Machine-learning estimates, not calculations

Compound, Theory, Remark, Ideal work of separation (W_sep) [J/m²]
C2/m Pt3Si(10-1) on P63/mmc CuAlO2(10-10), ML-estimated r²SCAN+rVV10, this method failed a lab check: work of separation, 1.4
rhombohedral Sb(0001)/orthorhombic Zr₂Se(010) stack, ML-estimated r²SCAN+rVV10, -, 1.5
cubic ZrW₂(100)/tetragonal HgI₂(001) stack, ML-estimated r²SCAN+rVV10, this method failed a lab check: work of separation, 2.3
orthorhombic NaAlF₄(010)/rhombohedral Sb₂Te₃(0001) stack, ML-estimated r²SCAN+rVV10, -, 0.2
tetragonal Ba₃TiS₅(001)/orthorhombic SrHfO₃(101) stack, ML-estimated r²SCAN+rVV10, -, 1.1
trigonal Ag₂F(10-10)/cubic ZrIr₃(100) stack, ML-estimated r²SCAN+rVV10, -, 2.8
tetragonal TiAlN₂(001) [rock salt (100)]/tetragonal Ga₂AsP(001) [zincblende (100)] stack, ML-estimated r²SCAN+rVV10, this method failed a lab check: work of separation, 1.3
hexagonal V₂AlC(0001)/TaN(10-10) (P-6m2) stack, ML-estimated r²SCAN+rVV10, -, 4.6
cubic NdCd(111)/rhombohedral Zr₃O(0001) stack, ML-estimated r²SCAN+rVV10, -, 2.9
hexagonal Co(10-10)/cubic NbRh₃(110) stack, ML-estimated r²SCAN+rVV10, -, 5.1
tetragonal Mo₃B₂(110)/cubic ThP(100) stack, ML-estimated r²SCAN+rVV10, -, 2.8
P63/mmc Ti(0001) on Fm-3m Ir(110), ML-estimated r²SCAN+rVV10, -, 6.8